ML-DFT (r2SCAN) predicts that melt-quenched amorphous Se41Te34Ge25 (remark: a learned potential made the glass) has a total dielectric constant (electronic + ionic) of 13.5.
ML-DFT (r2SCAN) predicts that melt-quenched amorphous Al2O3-SiO2 (molar ratio 46:54) (remark: a learned potential made the glass) has a formation energy of -3.03 eV per atom.
ML-DFT (r2SCAN) gives InBi2SbO7 [Imma] (for T = 300 K) a lattice contribution to thermal conductivity in the isotopically pure limit of 1.73 W m-1 K-1.
an ML model of a dielectric-dependent hybrid with spin–orbit coupling predicts that the K0.5Ag0.5NbO3/Sr0.5Pb0.5SnO3 heterojunction, strained to YInO3 (001) (remark: this method failed a lab check) has a conduction band lineup (Sr0.5Pb0.5SnO3 measured from K0.5Ag0.5NbO3) of 0.80 eV.
ML-r2SCAN+rVV10 predicts that UCu2Tl2Se4 [C2/m] has an effective mass (holes) of 1.81 m_0.
ML-hybrid DFT (HSE06) predicts that NaCaLu2H8 [R3m] has a predicted band gap of 0.00 eV.
ML-r2SCAN+rVV10 gives P2Te3 [I4/mmm] a predicted band gap of 0.00 eV.
an ML model of a dielectric-dependent hybrid with spin–orbit coupling gives LaAl0.5Sc0.5O3/KTaO3 on NaTa0.75Nb0.25O3(001) (remark: this method failed a lab check) a conduction band lineup (KTaO3 measured from LaAl0.5Sc0.5O3) of -2.81 eV.
an ML model of a learned potential predicts that melt-quenched amorphous SiO2-P2O5 (molar ratio 86.4:13.6) has a density of 2.31 g/cc.
ML-hybrid DFT (HSE06) gives the (0 1 0) InNaSiO4 surface [Pnma] (from the bulk band edges) a VBM depth below vacuum of 7.72 eV.
ML-r2SCAN+rVV10 predicts that the (2 0 1) Sn2Al3Rh8Ta3 surface [P4/mmm] has a surface energy γ of 2.09 J/m^2.
ML-DFT (r2SCAN) predicts that NaLa2O6As [C2] has a shear modulus G of 40.2 GPa.
ML-r2SCAN+D4 gives BaCa2Si3O9 [P-3] a formation enthalpy of -3.31 eV per atom.
ML-r2SCAN+rVV10 predicts that monolayer GeS on Mo(110) has an unrelaxed W_sep of 4.21 J/m^2.
ML-DFT (r2SCAN) gives TaV2BIrPd6 [C2/m] a shear modulus G of 81 GPa.
ML-r2SCAN+rVV10 with HSE06 band edges gives the KNdTe2(10-14) [R-3m]/GeSe(100) [Pnma] heterojunction (remark: 4f levels left out) a valence band lineup (KNdTe2 measured from GeSe) of -0.14 eV.